Surrogate-model predictions

| Crystal | Functional | Remark | Work per unit area to separate the interface into two free surfaces [J/m2] |
|---|---|---|---|
| K(100) on Cu₆Sn₅(001) | ML-r²SCAN+rVV10 | - | 1.18 |
| Pm-3m Ni3Si(110) on Pca21 HfO2(110) | ML-r²SCAN+rVV10 | this method failed a lab check: work of separation | 2.79 |
| TiC(100) on BiOI(001) | ML-r²SCAN+rVV10 | this method failed a lab check: work of separation | 0.29 |
| P63/mmc Tm(0001) on R-3m KNdS2(10-11) | ML-r²SCAN+rVV10 | this method failed a lab check: work of separation | 1.18 |
| VN(100) on MoP₂(010) | ML-r²SCAN+rVV10 | - | 1.27 |
| Ta₅B₆(010) on HfSe₂(0001) | ML-r²SCAN+rVV10 | this method failed a lab check: work of separation | 0.64 |
| Fm-3m CsH(100) on Pnma Cs2S(001) | ML-r²SCAN+rVV10 | - | 0.3 |
| Tb(101̄1) on TiTc(110) | ML-r²SCAN+rVV10 | - | 3.25 |
| InSe(0001) (P6̄m2) on Tl₂PtCl₆(111) | ML-r²SCAN+rVV10 | - | 0.26 |
| W₂C(101) on InSiTe₃(0001) | ML-r²SCAN+rVV10 | this method failed a lab check: work of separation | 1.98 |
| K₂O(111) on La₂GeI₂(0001) | ML-r²SCAN+rVV10 | - | 0.38 |
| Ni(111) on Pd₂Si(0001) | ML-r²SCAN+rVV10 | - | 3.76 |
| Cs(110) on Ru(101̄1) | ML-r²SCAN+rVV10 | - | 1.22 |
| Nb₄N₅(100) on SrHBr(001) | ML-r²SCAN+rVV10 | this method failed a lab check: work of separation | 0.5 |
| P-6m2 WC(10-10) on Pnma LaYO3(001) | ML-r²SCAN+rVV10 | this method failed a lab check: work of separation | 1.82 |
| ZrRh₃(100) on ZnIn₂Se₄(100) | ML-r²SCAN+rVV10 | this method failed a lab check: work of separation | 2.39 |